Estimates from a network trained on simulations for known or invented materials:

Calculations on trigonal CaMg<sub>2</sub>Sb<sub>2</sub>(0001)/cubic Ge(110), coincidence cell 2 with ML-r2SCAN+rVV10 (remark: this method failed a lab check) yield a W<sub>sep</sub> of 0.9 J/m2. With ML-r2SCAN+rVV10, we obtain for cubic TaC(100)/orthorhombic Ag<sub>2</sub>SeO<sub>4</sub>(011) (remark: this method failed a lab check) a W<sub>sep</sub> of 1.8 J/m2. Calculations on rhombohedral LaAlO<sub>3</sub>(10-14)/tetragonal Ba<sub>2</sub>CaWO<sub>6</sub>(112) with ML-r2SCAN+rVV10 (remark: this method failed a lab check) yield a W<sub>sep</sub> of 2.7 J/m2. Calculations on tetragonal LaCuOSe(102)/rhombohedral PtCoO<sub>2</sub>(01-12) with ML-r2SCAN+rVV10 (remark: this method failed a lab check) yield a W<sub>sep</sub> of 1.3 J/m2. With ML-r2SCAN+rVV10, we obtain for orthorhombic Y<sub>3</sub>GaO<sub>6</sub>(110)/cubic NaF(100) (remark: this method failed a lab check) a W<sub>sep</sub> of 0.7 J/m2. Calculations on orthorhombic YF<sub>3</sub>(101)/cubic ZnS(111)A with ML-r2SCAN+rVV10 (remark: this method failed a lab check) yield a W<sub>sep</sub> of 0.7 J/m2. Calculations on Fd-3m Ge(111) on I-42d AgInS2(101) with ML-r2SCAN+rVV10 (remark: this method failed a lab check) yield a W<sub>sep</sub> of 1.3 J/m2. Calculations on cubic Mo(111)/cubic MgSe<sub>2</sub>(100) with ML-r2SCAN+rVV10 (remark: this method failed a lab check) yield a W<sub>sep</sub> of 2.9 J/m2. With ML-r2SCAN+rVV10, we obtain for Fm-3m Co2MnGa(110) on Pnma SrY2O4(001) (remark: this method failed a lab check) a W<sub>sep</sub> of 1.3 J/m2. With ML-r2SCAN+rVV10, we obtain for orthorhombic PtGe(001)/tetragonal InGaSb<sub>2</sub>(001) [zincblende (100)] (remark: this method failed a lab check) a W<sub>sep</sub> of 1.2 J/m2. Calculations on rhombohedral Ni<sub>3</sub>Se<sub>2</sub>(01-12)/hexagonal NbSi<sub>2</sub>(10-10) with ML-r2SCAN+rVV10 (remark: this method failed a lab check) yield a W<sub>sep</sub> of 2.6 J/m2. With ML-r2SCAN+rVV10, we obtain for cubic Ca(100)/tetragonal Mo<sub>2</sub>N(101), coincidence cell 3 (remark: this method failed a lab check) a W<sub>sep</sub> of 2.5 J/m2.